A fitted model's guesses for materials that may not exist (not simulated directly):

ML-r²SCAN gives Au3Ga8Pu2Ti3Zn2 (P-62m) a predicted bandgap of 0.00 eV. ML-r²SCAN gives the (20-1) surface of MgV2O6 (P21/c) a surface energy σ of 0.62 J/m^2. ML-HSE06 gives Li on Mg's site in MgCdSn2As4 (I-4) (remark: further charges may be stable) a (0/-1) thermodynamic transition level above the valence band edge of 0.01 eV. ML-r2SCAN+rVV10 with HSE06 band edges gives the monoclinic MoO2 (100)/orthorhombic Ag2GeO3 (001) interface (remark: this method failed a lab check) an n-SBH of -0.06 eV. ML-r²SCAN gives RhS6Sb3 (P-1) (temperature: 300) an isotopically pure average lattice thermal conductivity at room temperature (r2SCAN, BTE) of 2.36 W m-1 K-1. ML-r²SCAN gives crystalline LaTaN2 on amorphous Al2O3 (remark: a learned potential made the glass; this method failed a lab check) an effective work function of 3.80 eV. ML-PBEsol gives S2Sc4Se3 (C2/m) a formation energy from the elements of -1.86 eV atom⁻¹. ML-GW (G0W0 from HSE06) gives GaGeSe3 (P-31m) a predicted bandgap of 1.68 eV. ML-HSE06 predicts that MgO13W6 (Pbca) has an ion-clamped dielectric constant of 6.67. ML-PBEsol predicts that NiPo2 (Cmcm) has an intrinsic resistivity at 300 K of 28.1 micro-ohm cm. ML-r²SCAN gives the (01-15) surface plane of Hf2KNb3O12 (R32) a surface energy σ of 0.86 J/m^2. an ML model of the study of adsorption in HSE06 (starting from r2SCAN's structures) predicts that the (100) surface plane of Pt2RhTe6 (P21/c) has a ΔE_S* (HSE06) of 0.48 eV. ML-r²SCAN predicts that a dilute Cr impurity in W (Pm-3n) has an enthalpy of solution from the pure element of 0.40 eV. ML-r2SCAN+rVV10 with HSE06 band edges gives a tetragonal ZnGeP2 (110)/cubic InAs (110) junction a hole barrier from ZnGeP2 into InAs of -0.07 eV. ML-r2SCAN, quasi-harmonic to first order gives Na3LiLaY3O8 (P-1) a mean linear thermal expansion coefficient at room temperature from r2SCAN of 14.8 10⁻⁶/K. ML-r²SCAN predicts that the (Pa_Ge + Ge_Pa) defect complex in ClGeO4Pa (C2/m) (charge: 0) has an E_f (close antisite pair) of 2.43 eV.